{"compound": "a-Hf0.6Be0.4O1.6/1L WS2 heterojunction", "method": "ML-r²SCAN with hybrid band edges", "remark": "a learned potential made the glass; this method failed a lab check", "conduction band offset (Hf0.6Be0.4O1.6 relative to WS2) [eV]": 2.3}
{"compound": "K5InSe4(101) surface", "space_group": "#14", "method": "ML-r²SCAN+rVV10", "ionization potential (IP) [eV]": 3.6}
{"compound": "Ca2V2Ru(110) surface", "space_group": "#139", "method": "ML-RPBE", "adsorption energy of atomic hydrogen at the GGA-RPBE level [eV]": -0.7}
{"compound": "V3Pt/CdTe(110) interface", "method": "ML-r²SCAN with HSE06 band edges", "remark": "this method failed a lab check", "Φ_Bn [eV]": 0.0}
{"compound": "CdH2SCl2(100) surface", "space_group": "#36", "method": "ML-r²SCAN+rVV10", "specific surface energy [J/m2]": 0.2}
{"compound": "a-Si23.8Te14.6O30.8N30.8", "method": "ML-r²SCAN+rVV10", "remark": "a learned potential made the glass", "modulus of elasticity [GPa]": 96}
{"compound": "crystalline W3AlN4 on top of a-ZrO2, with 7 O/nm² at the interface", "method": "ML-DFT (r2SCAN)", "remark": "a learned potential made the glass; this method failed a lab check", "effective metal work function [eV]": 4.6}
{"compound": "NbON", "space_group": "P21/c", "system": "W on Nb's site", "method": "ML-hybrid DFT (HSE06)", "remark": "further charges may be stable", "charge-state transition level (0/1+) referenced to the VBM [eV]": 2.5}
{"compound": "CrPd2In4", "space_group": "#12", "method": "ML-DFT (r2SCAN)", "B_0 [GPa]": 86}
{"compound": "ScN(100) covered by ScAl3(110)", "method": "ML-r²SCAN+rVV10 with HSE06 band edges", "remark": "this method failed a lab check", "Φ_Bn [eV]": -0.1}
{"compound": "CsLaCdTe3", "space_group": "#63", "system": "neutral cesium monovacancy (V_Cs), Cs-rich", "method": "ML-DFT (r2SCAN)", "E_f [eV]": 3.8}
{"compound": "YZrNi2As2", "space_group": "#164", "method": "ML-DFT (r2SCAN)", "formation energy from the elements [eV/atom]": -1.1}
{"compound": "NaTlPdF6", "space_group": "#102", "method": "ML-DFT (r2SCAN)", "formation energy from the elements [eV/atom]": -2.0}
{"compound": "InSb/In0.5625Ga0.4375Sb on InP(001)", "method": "ML-HSE06 with spin–orbit coupling", "remark": "this method failed a lab check", "ΔE_c (In0.5625Ga0.4375Sb relative to InSb) [eV]": 0.2}
{"compound": "amorphous Co32B32Al27Fe9", "method": "ML-DFT (r2SCAN)", "remark": "a learned potential made the glass; the modulus is about 15% above a fully relaxed glass's", "modulus of elasticity [GPa]": 196}
{"compound": "KTaV2Cr2O11", "space_group": "P2/c", "method": "ML-r²SCAN+U", "B_0 [GPa]": 93}